- BeGaPTe(11-20) surface in R3m: ML-r2SCAN E_vac − E_VBM 5.38 eV
- KThF5 in C2/c, (110) surface: ML-r2SCAN E_vac − E_VBM 8.44 eV
- DyGa3C3(011) surface in Pnma: ML-r2SCAN+rVV10 (remark: 4f levels left out) E_vac − E_VBM 4.07 eV
- CsW2(SbO2)F14(1-10) surface in P-1: ML-r2SCAN+rVV10 E_vac − E_VBM 9.70 eV
- Hf2GeO6(31-1) surface in C2/c: ML-r2SCAN E_vac − E_VBM 7.47 eV
- CaTa6O16(010) surface in Pm: ML-r2SCAN E_vac − E_VBM 6.92 eV
- CdYMgTaO6(100) surface in P2_1: ML-r2SCAN E_vac − E_VBM 6.23 eV
- BiAlO3(101) surface in Pbam: ML-r2SCAN E_vac − E_VBM 5.76 eV